Machine-learning estimates, not calculations

ML-estimated hybrid DFT (HSE06) predicts that diffusion of interstitial S in zircon-type HfSiO4 (neutral charge state) has a migration barrier of 0.45 eV.

ML-predicted hybrid DFT (HSE06) gives the As–W complex (As_Zr–W_Zr) in monoclinic ordered Hf0.5Zr0.5O2 [Pc] (an ordered alloy) an E_bind (isolated defects minus complex) for As_Zr^{+} + W_Zr^{+} ⇌ (As_Zr–W_Zr)^{2+} of 0.18 eV.

estimated hybrid DFT (HSE06) predicts that the W–Cu complex (W_Hf–Cu_i) in m-HfO2 (remark: shallow levels aren't counted) has a (+/2+) defect level above the top of the valence band of 3.24 eV.

ML-predicted hybrid DFT (HSE06) predicts that the C–Sb complex (C_Ca–Sb_Ca) in fluorite CaF2 has an E_bind (isolated defects minus complex) for neutral pair from neutral constituents of 1.51 eV.

ML-hybrid DFT (HSE06) gives the C–Mn complex (C_Ge–Mn_i) in diamond-cubic Ge [Fd-3m] (remark: shallow levels aren't counted) a (0/+) defect level above the top of the valence band of 0.53 eV.

ML-hybrid DFT (HSE06) predicts that the C–Mg complex (C_As–Mg_Ga) in zinc-blende GaAs has an E_bind (isolated defects minus complex) for Fermi level at the conduction band minimum of -0.15 eV.

ML-estimated hybrid DFT (HSE06) predicts that C on La's site next to Sr on La's site in hexagonal La2O3 [P-3m1] has an E_bind (isolated defects minus complex) for C_La^{5-} + Sr_La^{-} ⇌ (C_La–Sr_La)^{6-} of -0.35 eV.

ML-estimated DFT (r2SCAN) predicts that diffusion of the Cu_C-V_C complex in rock-salt TaC has a migration barrier of 3.99 eV.

ML-hybrid DFT (HSE06) predicts that the Fe–Mn complex (Fe_Ga–Mn_i) in zinc-blende GaSb has an E_bind (isolated defects minus complex) for Fermi level at the conduction band minimum of 0.32 eV.

estimated hybrid DFT (HSE06) gives the Fe–In complex (Fe_Zn–In_Zn) in zinc-blende ZnSe an E_bind (isolated defects minus complex) for Fermi level at the conduction band minimum of 0.11 eV.

ML-hybrid DFT (HSE06) predicts that the Sn–Te complex (Sn_Ga–Te_P) in zinc-blende GaP [F-43m] (remark: shallow levels aren't counted) has a (0/2+) defect level above the top of the valence band of 2.06 eV.

ML-estimated hybrid DFT (HSE06) gives the Ga–Si complex (Ga_B–Si_N) in zinc-blende BN (remark: shallow levels aren't counted) a (-/0) defect level above the top of the valence band of 2.47 eV.

ML-DFT (r2SCAN) predicts that diffusion of interstitial Pt in zinc-blende CdTe (1+ charge state) has a migration barrier of 0.48 eV.

estimated DFT (r2SCAN) gives diffusion of interstitial N in α-quartz GeO2 (1+ charge state) a migration barrier of 1.37 eV.

ML-predicted hybrid DFT (HSE06) gives the K–F complex (K_Zr–F_i) in m-ZrO2 an E_bind (isolated defects minus complex) for K_Zr^{0} + F_i^{0} ⇌ (K_Zr–F_i)^{0} of 1.84 eV.

ML-estimated hybrid DFT (HSE06) gives the S–Ta complex (S_O–Ta_Sn) in tetragonal rutile SnO2 (remark: shallow levels aren't counted) a (5+/7+) defect level above the top of the valence band of 0.49 eV.